Estimates for ideal, clean interfaces

[ML-estimated r2SCAN+rVV10] film of Sc(0001) on TiO2(101) (anatase type) (remark: this method failed a lab check: a work of adhesion's change between two substrates): reversible work per unit area to separate the interface into two free surfaces = 2.86 J/m^2
[ML-estimated r2SCAN+rVV10] Fm-3m YSe(100) on Fm-3m TaC(100): work per unit area to separate the interface into two free surfaces = 1.29 J/m^2
[ML-estimated r2SCAN+rVV10] cubic BaF2(111)/cubic GeTe(111): work per unit area to separate the interface into two free surfaces = 0.33 J/m^2
[ML-estimated r2SCAN+rVV10] F-43m AlAs(111)A on P-3m1 Mg3Sb2(0001): work per unit area to separate the interface into two free surfaces = 1.1 J/m^2
[ML-estimated r2SCAN+rVV10] cubic Li2Te(111)/cubic PbTe(111): work per unit area to separate the interface into two free surfaces = 0.52 J/m^2
[ML-estimated r2SCAN+rVV10] hexagonal HfB2(0001)/cubic DyH2(111): work per unit area to separate the interface into two free surfaces = 3.31 J/m^2
[ML-estimated r2SCAN+rVV10] Im-3m W(110) on Pna21 ZnCl2(010) (remark: this method failed a lab check: work of separation): work per unit area to separate the interface into two free surfaces = 1.39 J/m^2
[ML-estimated r2SCAN+rVV10] antifluorite Ir2P(111)/β-Ag2MoO4(111) (remark: this method failed a lab check: work of separation): work per unit area to separate the interface into two free surfaces = 1.16 J/m^2
[ML-estimated r2SCAN+rVV10] orthorhombic YGe3(001)/orthorhombic BaNb2O6(010) (remark: this method failed a lab check: work of separation): work per unit area to separate the interface into two free surfaces = 0.88 J/m^2
[ML-estimated r2SCAN+rVV10] I4/mcm Ni2B(101) on Pna21 MgGeN2(100) (remark: this method failed a lab check: work of separation): work per unit area to separate the interface into two free surfaces = 2.68 J/m^2
[ML-estimated r2SCAN+rVV10] PbFCl-type BaHBr(001)/orthorhombic Sr3GeO(010): work per unit area to separate the interface into two free surfaces = 0.37 J/m^2
[ML-estimated r2SCAN+rVV10] Mn5Si3-type Y5Si3(0001)/hexagonal CdSe(10-10) (remark: this method failed a lab check: work of separation): work per unit area to separate the interface into two free surfaces = 1.9 J/m^2
[ML-estimated r2SCAN+rVV10] β-BaB2O4(11-20)/rhombohedral RbLuSe2(0001): work per unit area to separate the interface into two free surfaces = 0.77 J/m^2
[ML-estimated r2SCAN+rVV10] Pnma CsPbBr3(010) on Pa-3 PtP2(100): work per unit area to separate the interface into two free surfaces = 0.6 J/m^2
[ML-estimated r2SCAN+rVV10] P63/mmc Sr(0001) on Pm-3m MgAg(110): work per unit area to separate the interface into two free surfaces = 1.37 J/m^2
[ML-estimated r2SCAN+rVV10] hexagonal NbAu2(10-11)/CsCl-type SmRh(110): work per unit area to separate the interface into two free surfaces = 3.07 J/m^2
[ML-estimated r2SCAN+rVV10] fluorite-type PtIn2(111)/TiO2(101) (P42/mnm) (remark: this method failed a lab check: work of separation): work per unit area to separate the interface into two free surfaces = 0.71 J/m^2
[ML-estimated r2SCAN+rVV10] film of Zr(0001) on CuAl2-type W2B(101) (remark: this method has passed no lab check, and failed one on pairs that react): reversible work per unit area to separate the interface into two free surfaces = 5.18 J/m^2
[ML-estimated r2SCAN+rVV10] P63/mmc Ru(0001) on Pm-3m Fe4N(110): work per unit area to separate the interface into two free surfaces = 4.75 J/m^2
[ML-estimated r2SCAN+rVV10] Cmcm CaTi2O4(010) on Im-3m Li(110): work per unit area to separate the interface into two free surfaces = 1.74 J/m^2
[ML-estimated r2SCAN+rVV10] P4/mbm Nb3Si2(111) on Pna21 BeSiN2(100) (remark: this method failed a lab check: work of separation): work per unit area to separate the interface into two free surfaces = 3.08 J/m^2
[ML-estimated r2SCAN+rVV10] C40 NbGe2(0001)/tetragonal Cu2HgSiTe4(110) (remark: this method failed a lab check: work of separation): work per unit area to separate the interface into two free surfaces = 1.23 J/m^2
[ML-estimated r2SCAN+rVV10] fcc Au(110)/hexagonal NdGa2(10-12): work per unit area to separate the interface into two free surfaces = 2.87 J/m^2
[ML-estimated r2SCAN+rVV10] bcc Cr(111)/cubic Sr3SnO(100): work per unit area to separate the interface into two free surfaces = 1.8 J/m^2
[ML-estimated r2SCAN+rVV10] tetragonal Hf3Ge(100)/cubic KBr(100) (remark: this method failed a lab check: work of separation): work per unit area to separate the interface into two free surfaces = 0.67 J/m^2
[ML-estimated r2SCAN+rVV10] cubic SrHg(100)/L12 NbIr3(100): work per unit area to separate the interface into two free surfaces = 3.14 J/m^2
[ML-estimated r2SCAN+rVV10] CsCl-type TmTl(111)/anti-Ruddlesden-Popper Ca4P2O(101) (remark: this method failed a lab check: work of separation): work per unit area to separate the interface into two free surfaces = 1.35 J/m^2
[ML-estimated r2SCAN+rVV10] film of Li(110) on Hf-ended orthorhombic perovskite-type SrHfO3(010) (remark: this method failed a lab check: a work of adhesion's change between two substrates): reversible work per unit area to separate the interface into two free surfaces = 1.14 J/m^2
[ML-estimated r2SCAN+rVV10] pyrochlore Bi2Ir2O7(111)/monoclinic Ir4Si5(100): work per unit area to separate the interface into two free surfaces = 2.44 J/m^2
[ML-estimated r2SCAN+rVV10] P-4m2 InGaAs2(100) [zincblende (110)] on Fd-3m Gd2Sn2O7(110): work per unit area to separate the interface into two free surfaces = 0.68 J/m^2